YScGe2O7 (041) (C2), from the bulk band edges; ML-r2SCAN meta-GGA; ionization potential 7.75 eV
zinc-blende magnesium telluride (110), from the bulk band edges; ML-HSE06 hybrid DFT; ionization potential 6.41 eV
Zr2WO6 (201) (P-1), from the bulk band edges; ML-r²SCAN+U; ionization potential 5.18 eV
chalcopyrite zinc germanium dinitride (101), from the bulk band edges; ML-r2SCAN meta-GGA; ionization potential 6.20 eV
KAgCdSe2 (011) (Cmme), from the bulk band edges; ML-r²SCAN+rVV10; ionization potential 4.88 eV
ScAl3O6 (100) (Cc), from the bulk band edges; ML-r2SCAN meta-GGA; ionization potential 7.05 eV
AcBiOTe2 (101) (P4/nmm), from the bulk band edges; ML-r2SCAN meta-GGA; ionization potential 4.82 eV
BaCuO2(O2) (P-1), (010) surface, from the bulk band edges; ML-HSE06 hybrid DFT; ionization potential 5.74 eV
NbKrF7 (100) (P21/c), from the bulk band edges; ML-HSE06 hybrid DFT; ionization potential 11.25 eV
aluminium monosulfide (110) (I4/mmm), from the bulk band edges; ML-HSE06 hybrid DFT; ionization potential 4.92 eV
NaSH (P21/c), (11-2) surface, from the bulk band edges; ML-HSE06 hybrid DFT; ionization potential 5.73 eV
Fe4ZnS5 (100) (I-4), from the bulk band edges; ML-HSE06 hybrid DFT; ionization potential 6.53 eV
K6O(SO4)2 (100) (Fm-3m), from the bulk band edges; ML-r2SCAN meta-GGA; ionization potential 3.61 eV
calcium orthosilicate (001) (Fddd), from the bulk band edges; ML-r2SCAN meta-GGA; ionization potential 6.83 eV
ZnIn4P4Se (11-20) (R3m), from the bulk band edges; ML-r²SCAN+rVV10; ionization potential 5.34 eV
Mg5Si2O8Br2 (100) (P21/c), from the bulk band edges; ML-HSE06 hybrid DFT; ionization potential 7.83 eV
Cs2BiPaO6 (111) (Fm-3m), from the bulk band edges; ML-HSE06 hybrid DFT; ionization potential 5.45 eV
C3H14N2O11S2U (010) (P2/c), from the bulk band edges; ML-r2SCAN meta-GGA; ionization potential 7.07 eV
SrBeScBO5 (Cm), (010) surface, from the bulk band edges; ML-r2SCAN meta-GGA; ionization potential 6.25 eV
Ca3Nb2O8 (111) (C2/m), from the bulk band edges; ML-HSE06 hybrid DFT; ionization potential 7.51 eV
Ba2ZnF6 (111) (Cmce), from the bulk band edges; ML-HSE06 hybrid DFT; ionization potential 8.19 eV
Ag2In2GeS6 (010) (Cc), from the bulk band edges; ML-HSE06 hybrid DFT; ionization potential 6.74 eV
NbVZn2As2O12 (I41md), (110) surface, from the bulk band edges; ML-HSE06 hybrid DFT; ionization potential 8.55 eV
KCuGeTeO2 (010) (Imm2), from the bulk band edges; ML-HSE06 hybrid DFT; ionization potential 4.20 eV